Machine-learning estimates for known or invented materials:

* cubic Hf3Ni3Bi4 (space group I-43d, #220): ML-optB88-vdW predicted energy band gap 0.5 eV
* monoclinic Na2CeBiSe4 (space group P2/m, #10): ML-r2SCAN+rVV10 bulk elastic modulus 41 GPa
* tetragonal AgCuCdSiTe4 (space group I-4, #82), H interstitial defect, in the growth environment that most promotes this defect: ML-r2SCAN+rVV10 with HSE06 band edges (remark: further charges may be stable) formation energy with the Fermi level at midgap 1.6 eV
* rhombohedral KTbS2 (space group R-3m, #166), O replacing S, in the growth environment that most promotes this defect: ML-r2SCAN+rVV10 with HSE06 band edges (remark: further charges may be stable) formation energy with the Fermi level at midgap 0.9 eV
* amorphous La51Se49 oxide: ML-r2SCAN with HSE06's shift (remark: a learned potential made the glass; this method failed a lab check) predicted optical band gap Eg from the Tauc plot 4.8 eV
* RhPb2/CdS(000-1) Schottky junction: ML-r²SCAN interfacial energy per unit area (γ_int) 0.3 J/m^2
* rhombohedral Bi3O3N(0001) surface (space group R-3m, #166): ML-r2SCAN+rVV10 surface formation energy 0.2 J/m^2
* Ag6Mo3O8(SO3)4 (space group C2/c), Ag vacancy: ML-r2SCAN with HSE06 band edges (remark: further charges may be stable) E(-/0) - E_VBM 0.9 eV
* monoclinic Ni2Pd4Au (space group C2/m, #12): ML-r²SCAN free-carrier plasma frequency 4.8 eV
* tetragonal Ta2ScGe2(201) surface (space group P4/mbm, #127): ML-r²SCAN work function φ 4.3 eV
* rhombohedral ordered SrSe0.5S0.5 (space group R3m, #160): ML-r²SCAN (remark: without LO-TO splitting) highest Γ-point phonon frequency 217 cm⁻¹
* rhombohedral Nb27B2Cl5(01-12) surface (space group R-3m, #166): ML-r²SCAN work function φ 3.8 eV
* melt-quenched amorphous Te0.54Si0.24Se0.22: ML-r2SCAN with HSE06's shift (remark: a learned potential made the glass; this method failed a lab check) predicted optical band gap Eg from the Tauc plot 1.1 eV
* melt-quenched amorphous Ga0.68B0.15H0.1O0.07 (2.292 g/cm3): ML-r2SCAN+rVV10 (remark: a learned potential made the glass) per-atom formation energy 0.0 eV/atom
* monoclinic Ca3ScAlSb4(10-1) surface (space group P2_1, #4), from the bulk band edges: ML-HSE06 ionization potential 3.9 eV
* NbIrTe2 bilayer: ML-r2SCAN+rVV10 (remark: this method failed a lab check) W_sep 0.41 J/m^2
* rhombohedral SiPbBr3Cl (space group R-3m, #166): ML-r²SCAN electronic part of the relative permittivity at the r²SCAN level 4.1
* CoAl(110) on VC(110) (rock salt structure): ML-r2SCAN+rVV10 (remark: this method failed a lab check) ideal work of separation 4.3 J/m^2
* monoclinic Ta4N3(31-1) surface (space group C2/m, #12): an ML model of the study of adsorption in HSE06+D4 (starting from r2SCAN's structures) ΔE_ads(OH) at the HSE06-D4 level -1.4 eV
* monoclinic ordered Mg0.5Cd0.5GeO3 (space group C2/c, #15): ML-HSE06 predicted energy band gap 3.9 eV
* trigonal KW7In12 (space group P-31m, #162): ML-r²SCAN heat of formation 0.1 eV/atom
* melt-quenched amorphous Se0.75Ge0.15Si0.1: ML-HSE06 (remark: a learned potential made the glass) predicted band gap excluding tail states 2.5 eV
* crystalline Ni3W in contact with amorphous HfO2: ML-r²SCAN (remark: a learned potential made the glass) unrelaxed W_sep 2.4 J/m^2
* monoclinic Ca3Bi2B6RuIO16 (space group Cm, #8): ML-r²SCAN valence-band hole effective mass 15 m_0
* CoAl(110) on top of Ta-ended CuAl2-type Ta2B(001): ML-r2SCAN+rVV10 (remark: this method failed a lab check) ideal work of separation 4.7 J/m^2
* orthorhombic ZrCrAu2(201) surface (space group Pbam, #55): ML-r²SCAN surface formation energy 1.5 J/m^2
* rhombohedral La3Gd5Sc2Cl30 (space group R3, #146): ML-r²SCAN shear modulus 8 GPa
* ZnAl2S4(111) deposited on SiC(110) [F-43m]: ML-r2SCAN+rVV10 with HSE06 band edges hole barrier from ZnAl2S4 into SiC -0.3 eV
* RuAl(110)/Sm2O2Te(103): ML-r2SCAN+rVV10 with HSE06 band edges (remark: this method failed a lab check; 4f levels left out) n-type Schottky barrier 0.8 eV
* rhombohedral Ce2Mg7 (space group R-3m, #166): ML-r²SCAN free-carrier plasma frequency 2.3 eV
* ZnH4C4O4 (space group C2/c), (100) surface, from the bulk band edges: ML-r²SCAN ionization potential 7.2 eV
* Th4Bi3 (space group I-43d), (111) surface: ML-r2SCAN+rVV10 work function φ 3.4 eV